Estimates, from a fitted model

# ML-estimated a lattice parameter [nm]; ML-estimated Debye temperature [kelvin]
hexagonal MgGaSb (P-62m): 0.4793 222
tetragonal Cu$_3$As$_{0.38}$Sb$_{0.62}$S$_4$ (I-42m): 0.5477 310
tetragonal PrAgSe$_2$ (I4$_1$md): 0.6057 211
Zr2ON2 (P63/mmc): 0.3829 554
NaAg1.94Mn0.06 (Fd-3m): 0.923 198
tetragonal Er$_2$Cd$_{17}$Ru$_4$ (I-42m): 0.935 225
tetragonal LiNbCuO$_4$ (P4$_3$22): 0.6184 486
tetragonal CeB$_2$Ru$_2$C (I4/mmm): 0.3903 421
PrMnBr (P-62m): 0.5659 195
hexagonal Hf$_6$RhTe$_2$ (P-62m): 0.798 242
cubic Tb$_{0.5}$Ho$_{0.5}$BRh$_3$ (Pm-3m): 0.4241 328
hexagonal Sr$_{0.089}$Yb$_{0.801}$Br$_2$ (P6/mmm): 0.821 155
cubic Ba$_{0.011}$Pb$_{0.541}$Cd$_{0.273}$Sr$_{0.175}$F$_2$ (Fm-3m): 0.6052 247
LiPdF6 (R-3): 0.5197 304
rhombohedral CsAlSn$_2$O$_6$ (R-3m): 0.684 425
tetragonal ErRhC$_2$ (P4$_1$): 0.4000 389
AlSb3F18 (P-3): 0.812 256
HgTaN2 (I-42d): 0.3890 239
trigonal Ag$_{12}$SbBrF$_{1.5}$Cl$_{0.5}$O$_6$ (P3): 1.066 163
hexagonal Sr$_5$P$_3$F (P6$_3$/mcm): 0.853 293
AuCl7Hf3 (Pn-3): 0.960 181
tetragonal Lu$_{0.93}$Y$_{0.07}$VO$_4$ (I4$_1$/amd): 0.710 412
hexagonal HfTa$_6$Sn$_6$ (P6/mmm): 0.5531 305
hexagonal Ga$_2$V (P6$_3$/mmc): 0.5019 405